These calculated values have been blurred a little, so none is exact.

In approximate DFT-r2SCAN, the 3D migration energy Em (upper bound) associated with interstitial molybdenum (Mo_i) diffusion in rhombohedral LiTaO3 (R3c, +6 charge state) (remark: In r2SCAN the search met a form with two or more host atoms on other elements' sites, 2.7 eV under the path's top; The lowest form's or the saddle's largest moves, in the smaller cell and then in HSE06, add up to over 0.8 Å, so HSE06's value is less sure) is about 4.20 eV.
Approximate r²SCAN+rVV10 with HSE06 band edges puts the p-SBH for a film of orthorhombic CoB(110) on cubic MgAl2O4(110) (remark: this method failed a lab check: a barrier's change between two metals on one substrate) at about 3.7 eV.
With approximate DFT-HSE06, the complex binding energy (energy released on pairing) for neutral pair from neutral constituents for Ge on Si's site next to Ge on Si's site in beta-Si3N4 (P63/m) is -0.5 eV.
We report the approximate DFT-r2SCAN solute-vacancy binding energy (positive = attractive) for V_Ta-mediated Re_Ta diffusion in bcc Ta (Im-3m) as about 0.2 eV.
Method: approximate dielectric-dependent hybrid + SOC; property: valence band offset Ev(LaGaO3) − Ev(PbZr0.5Ge0.5O3); structure: the LaGaO3/PbZr0.5Ge0.5O3 heterojunction on PbZr0.5Ge0.5O3(001); value: about -0.90 eV.
As for cubic Dy2O3(110) with a tetragonal HfO2(100) overlayer (remark: 4f levels left out), the valence band offset Ev(HfO2) − Ev(Dy2O3) with approximate r²SCAN+rVV10 with HSE06 band edges comes out at about 0.24 eV.
The table lists the approximate DFT-r2SCAN band offset shift (In0.5Al0.5As − In0.5Ga0.5As) for bismuth occupying the arsenic site at the boundary between the In0.5Al0.5As layer and the underlying In0.5Ga0.5As(001) (1.44×10¹⁴ cm⁻²) as 0.0 eV.
The short answer is that the approximate r²SCAN+rVV10 with HSE06 band edges conduction band offset Ec(MoSTe) − Ec(Mo0.25W0.75S2) for the 2D heterostructure MoSTe/Mo0.25W0.75S2 is 0.51 eV.
Approximate DFT-HSE06 | interstitial copper (Cu_i) diffusion in diamond-cubic C (Fd-3m, +1 charge state) (remark: The lowest form's or the saddle's largest moves, in the smaller cell and then in HSE06, add up to over 0.8 Å, so HSE06's value is less sure) | three-dimensional migration energy | 0.31 eV
Approximate DFT-HSE06 (2+/1+) thermodynamic transition level above the valence band edge for a titanium-on-hafnium substitution in HfZrO4 (Pc, alloy with ordered site occupancy) (remark: the host may rearrange around Ti_Hf(+2)): 0.11 eV.
Approximate DFT-HSE06 | the interface of GaAs grown on (001) germanium | valence band offset Ev(GaAs) − Ev(Ge) | -0.70 eV
The approximate DFT-HSE06 value of the complex binding energy (energy released on pairing) for neutral pair from neutral constituents for a complex of a nitrogen-on-carbon substitution and the carbon vacancy in zinc-blende SiC is about 0.2 eV.
We consider a complex of a gallium-on-germanium substitution and a silicon-on-germanium substitution in rutile GeO2 (P42/mnm), for which the approximate DFT-HSE06 complex binding energy (energy released on pairing) for neutral pair from neutral constituents is about 0.32 eV.
[approximate DFT-HSE06] The interstitial site energy in the bulk-like region of GaP, referenced to the main interfacial site for H as an interstitial at the interface of GaP on Si(001) (1.69×10¹⁴ per cm²) is 0.36 eV.
For reference, the approximate DFT-r2SCAN complex binding energy (energy released on pairing) for F_S^• + Nb_Mo′ -> (F_S-Nb_Mo)^× for a complex of a fluorine-on-sulfur substitution and a niobium-on-molybdenum substitution in 2H-MoS2 is about 0.64 eV.
The predicted p-SBH for Ca on a-ZrO2 (remark: a learned potential made the glass; doubtful), using approximate r²SCAN with HSE06 band edges, is about 4.31 eV.
